Surrogate-model predictions

theta-Al2O3 (C2/m), interstitial C next to interstitial N by ML-predicted HSE06 -> binding energy of the complex (positive means attraction) for Cᵢ²⁺ + Nᵢ⁺ → (Cᵢ–Nᵢ)³⁺ 0.01 eV
MgO, hafnium–zirconium complex (Hf_Mg–Zr_Mg) by surrogate HSE06 (remark: shallow levels aren't counted) -> ε(3+/4+) − E_v 3.8 eV
MoS2 (P63/mmc), Cu migration by the interstitial mechanism, bulk 2H, charge 0 by surrogate HSE06 -> migration barrier 0.57 eV
HfZrO₄ (Pc), germanium–manganese complex (Ge_Hf–Mn_Zr), ordered alloy structure by surrogate HSE06 -> binding energy of the complex (positive means attraction) for Ge_Hf⁰ + Mn_Zr⁺ → (Ge_Hf–Mn_Zr)⁺ 0.31 eV
wurtzite AlN (P63mc), Zn on Al's site next to interstitial K by ML-estimated HSE06 -> binding energy of the complex (positive means attraction) for E_F at midgap 0.86 eV
tetragonal ZrO₂ (P4₂/nmc), carbon interstitial migration, q = -2 by surrogate r2SCAN -> migration barrier 1.52 eV
zinc-blende GaP (F-43m), vacancy of P next to a vacancy of P by ML-predicted HSE06 (remark: shallow levels aren't counted) -> ε(3-/2-) − E_v 2.24 eV
diamond cubic Si (Fd-3m), vacancy of Si next to interstitial C by ML-estimated HSE06 -> binding energy of the complex (positive means attraction) for E_F at the CBM 2.72 eV
rutile SnO₂, zirconium–iron complex (Zr_Sn–Feᵢ) by estimated HSE06 -> binding energy of the complex (positive means attraction) for E_F at the CBM 0.21 eV
GaAs, tungsten interstitial migration, q = +4 by surrogate r2SCAN -> migration barrier 1.73 eV
hexagonal BN, yttrium–copper complex (Y_B–Cuᵢ) by ML-estimated HSE06 -> binding energy of the complex (positive means attraction) for Y_B⁰ + Cuᵢ⁻ → (Y_B–Cuᵢ)⁻ 1.5 eV
monoclinic HfO₂ (P2₁/c), hydrogen–manganese complex (Hᵢ–Mnᵢ) by ML-predicted HSE06 -> binding energy of the complex (positive means attraction) for neutral pair from neutral constituents 2.13 eV